{"compound": "InAs(110)–Zr3Au interface", "method": "ML-r2SCAN with HSE06 band edges", "remark": "this method failed a lab check", "electron injection barrier [eV]": -0.45}
{"compound": "diamond(001)–PdGe interface", "method": "ML-r2SCAN with HSE06 band edges", "remark": "this method failed a lab check", "electron injection barrier [eV]": 4.56}
{"compound": "AlGaN2(000-1)–NbIr interface", "method": "ML-r2SCAN with HSE06 band edges", "remark": "this method failed a lab check", "electron injection barrier [eV]": 1.58}
{"compound": "Ge(110)–ZrMo2 interface", "method": "ML-r2SCAN with HSE06 band edges", "remark": "this method failed a lab check", "electron injection barrier [eV]": 0.50}
{"compound": "N-terminated diamond(110)–Zr3In interface", "method": "ML-r2SCAN with HSE06 band edges", "remark": "this method failed a lab check", "electron injection barrier [eV]": 2.77}
{"compound": "ZrNi2Ga on AlGaN2(0001)", "method": "ML-r2SCAN with HSE06 band edges", "remark": "this method failed a lab check", "electron injection barrier [eV]": 1.38}
{"compound": "Pt3Zn on 6H-SiC(000-1)", "method": "ML-r2SCAN with HSE06 band edges", "remark": "this method failed a lab check", "electron injection barrier [eV]": 0.86}
{"compound": "3C-SiC(110)–Fe3Si interface", "method": "ML-r2SCAN with HSE06 band edges", "remark": "this method failed a lab check", "electron injection barrier [eV]": 0.46}
{"compound": "AlGaN2(0001)–Ta3Sn interface", "method": "ML-r2SCAN with HSE06 band edges", "remark": "this method failed a lab check", "electron injection barrier [eV]": 1.05}
{"compound": "Cd2SeTe(110)–YIn interface", "method": "ML-r2SCAN with HSE06 band edges", "remark": "this method failed a lab check", "electron injection barrier [eV]": -0.38}
{"compound": "Si(001)–WB2 interface", "method": "ML-r2SCAN with HSE06 band edges", "remark": "this method failed a lab check", "electron injection barrier [eV]": 0.53}
{"compound": "Ti3Au on InAlP2(001)", "method": "ML-r2SCAN with HSE06 band edges", "remark": "this method failed a lab check", "electron injection barrier [eV]": 0.98}
{"compound": "ZnO(0001)–TiCr2 interface", "method": "ML-r2SCAN with HSE06 band edges", "remark": "this method failed a lab check", "electron injection barrier [eV]": -0.62}
{"compound": "GaN(0001)–Nb6C5 interface", "method": "ML-r2SCAN with HSE06 band edges", "remark": "this method failed a lab check", "electron injection barrier [eV]": 1.25}
{"compound": "AlGaN2(000-1)–NiAs interface", "method": "ML-r2SCAN with HSE06 band edges", "remark": "this method failed a lab check", "electron injection barrier [eV]": 2.30}
{"compound": "CaAg on c-BN(110)", "method": "ML-r2SCAN with HSE06 band edges", "remark": "this method failed a lab check", "electron injection barrier [eV]": 1.84}
{"compound": "4H-SiC(000-1)–Ca interface", "method": "ML-r2SCAN with HSE06 band edges", "remark": "this method failed a lab check", "electron injection barrier [eV]": 2.58}
{"compound": "O-terminated diamond(111)–ZrGa2 interface", "method": "ML-r2SCAN with HSE06 band edges", "remark": "this method failed a lab check", "electron injection barrier [eV]": 4.02}
{"compound": "TiPt8 on GaN(000-1)", "method": "ML-r2SCAN with HSE06 band edges", "remark": "this method failed a lab check", "electron injection barrier [eV]": 0.87}
{"compound": "c-BN(110)–TiRe interface", "method": "ML-r2SCAN with HSE06 band edges", "remark": "this method failed a lab check", "electron injection barrier [eV]": 3.30}
{"compound": "SiGe(001)–PdGa interface", "method": "ML-r2SCAN with HSE06 band edges", "remark": "this method failed a lab check", "electron injection barrier [eV]": 0.78}
{"compound": "InAs(001)–CoIn2 interface", "method": "ML-r2SCAN with HSE06 band edges", "remark": "this method failed a lab check", "electron injection barrier [eV]": -0.35}
{"compound": "AlGaN2(10-10)–GdB2 interface", "method": "ML-r2SCAN with HSE06 band edges", "remark": "this method failed a lab check; 4f levels left out", "electron injection barrier [eV]": 1.62}
{"compound": "AlSb(110)–NbRh3 interface", "method": "ML-r2SCAN with HSE06 band edges", "remark": "this method failed a lab check", "electron injection barrier [eV]": 1.02}